Estimates, from a fitted model

# ML-estimated enthalpy of formation from the elements [eV/atom]
YIn2Ni5 -0.36
SrH4SO6 (space group C2/c) -1.75
potassium tetrabromoaluminate -1.67
Li₁₃P₄ -0.77
NiGe₂H₆C₉ 0.19
AsCl₂N -0.28
Zr₂V₃Sn -0.31
CoBr -0.48
LaO₃Tb -3.81
AlBrO (space group Pmmn) -2.54
Hf₃O₄ -3.21
P₁.₀₃Se₀.₀₄S₁.₉₆ (space group #187) -0.30
Tl₂GeCl₄ -1.01
MnPt₁₂ -0.09
Sr2Ca2Sc4O10 -3.62
DySr 0.01